Crystal; Symmetry; System; Method; Remark; Result
La3NiHgPd5Se5; P-3m1, no. 164; -; ML-DFT (r2SCAN); -; phonon-limited resistivity at 300 K 108 μΩ cm
CoPt7Rh2; C2/m, no. 12; -; ML-DFT (r2SCAN); -; plasma frequency 4.83 eV
junction between In0.125Al0.875As0.3125P0.6875 and AlxGa1−xAs (x = 0.4375), strained to GaAs (001); -; -; ML-HSE06 + SOC; this method failed a lab check; hole barrier from the first layer into the second -0.50 eV
Mg2ZnC; P6_3/mmc, no. 194; -; ML-PBEsol + SOC; -; phonon-limited resistivity at 300 K 15.3 μΩ cm
HfAlC(110) surface; P-1, no. 2; -; an ML model of the study of adsorption in HSE06+D4 (starting from r2SCAN's structures); -; adsorption energy of Cl by HSE06+D4 -2.36 eV
amorphous As24In16Se47S13; -; -; ML-r2SCAN+rVV10; a learned potential made the glass; density 4.66 g/cm³
Zn2HfO4; C2/m, no. 12; silicon interstitial; an ML model of the study of a defect (r2SCAN, against HSE06's band edges); further charges may be stable; defect's formation energy in mid-gap, under the growth that favours it 1.23 eV
SrCu(SO4)2; P-1, no. 2; -; ML-DFT (r2SCAN); -; hole mass 9.4 m_e